Predictions of a model fitted to DFT for known or invented materials (not calculations)

Crystal, Symmetry, System, Theory, Remark, Result
Sr5SeS4, I4/mmm, interstitial H, "an ML model of the study of a defect (r2SCAN, against HSE06's band edges)", further charges may be stable, defect formation enthalpy at mid-gap EF under the growth conditions most favourable to the defect 1.7 eV
Mg2HgZnS4, "I-42m, No. 121", "Tl_Mg, under the most favorable growth conditions for the defect", ML-r2SCAN with HSE06 band edges, further charges may be stable, defect formation energy at mid-gap 0.2 eV
calcium pyrotantalate, "C2/m, No. 12", "W_Ta, under the most favorable growth conditions for the defect", ML-r2SCAN with HSE06 band edges, further charges may be stable, defect formation energy at mid-gap 0.0 eV
WMo3Se8, "P-6m2, No. 187", "v_Se, under the most favorable growth conditions for the defect", ML-r2SCAN+rVV10 with HSE06 band edges, further charges may be stable, defect formation energy at mid-gap 2.1 eV
Ag2InAlO4, "P-3m1, No. 164", "O_i, under the most favorable growth conditions for the defect", ML-r2SCAN with HSE06 band edges, further charges may be stable, defect formation energy at mid-gap 2.0 eV
Mo2O4(P2O7), Pnma, "S on O's site, in the growth that favours it most", ML-r2SCAN with HSE06 band edges, further charges may be stable, defect formation energy at mid-gap 2.8 eV
Cu2ZnSiTeSe3, "Cm, No. 8", Ni_Cu, "an ML model of the study of a defect (r2SCAN, against HSE06's band edges)", further charges may be stable, defect formation enthalpy at mid-gap EF under the growth conditions most favourable to the defect 1.1 eV
magnesium metagermanate, "R-3, No. 148", "F_O, under the most favorable growth conditions for the defect", ML-r2SCAN with HSE06 band edges, further charges may be stable, defect formation energy at mid-gap 0.4 eV